{"compound": "InAlAs2(001)/CuAl2 interface", "method": "ML-r2SCAN with HSE06 band edges", "remark": "this method failed a lab check", "Φ_Bn [eV]": 0.5}
{"compound": "AlGaN2(10-10)/V3Ge interface", "method": "ML-r2SCAN with HSE06 band edges", "remark": "this method failed a lab check", "Φ_Bn [eV]": 1.6}
{"compound": "In2AsP(001)/Pd2Ga interface", "method": "ML-r2SCAN with HSE06 band edges", "remark": "this method failed a lab check", "Φ_Bn [eV]": 0.0}
{"compound": "ScB2 on Si(111), with segregated Zn", "method": "ML-r2SCAN with HSE06 band edges", "remark": "this method failed a lab check", "Φ_Bn [eV]": 0.4}
{"compound": "Ge(001)/TiH2 interface", "method": "ML-r2SCAN with HSE06 band edges", "remark": "this method failed a lab check", "Φ_Bn [eV]": 0.5}
{"compound": "diamond(110)/HfPt3 interface", "method": "ML-r2SCAN with HSE06 band edges", "remark": "this method failed a lab check", "Φ_Bn [eV]": 4.2}
{"compound": "GaN(000-1)/RuGa interface", "method": "ML-r2SCAN with HSE06 band edges", "remark": "this method failed a lab check", "Φ_Bn [eV]": 1.6}
{"compound": "Si(001)/Nb4N5 interface, with segregated Se", "method": "ML-r2SCAN with HSE06 band edges", "remark": "this method failed a lab check", "Φ_Bn [eV]": 0.5}
{"compound": "InGaAs2(110)/PdSn3 interface", "method": "ML-r2SCAN with HSE06 band edges", "remark": "this method failed a lab check", "Φ_Bn [eV]": 0.1}
{"compound": "ZnO(0001)/Nb3Sn interface", "method": "ML-r2SCAN with HSE06 band edges", "remark": "this method failed a lab check", "Φ_Bn [eV]": -0.6}
{"compound": "SiGe(110)/HfAl3 interface", "method": "ML-r2SCAN with HSE06 band edges", "remark": "this method failed a lab check", "Φ_Bn [eV]": 0.6}
{"compound": "ZnTe(001)/NbGa3 interface", "method": "ML-r2SCAN with HSE06 band edges", "remark": "this method failed a lab check", "Φ_Bn [eV]": 1.1}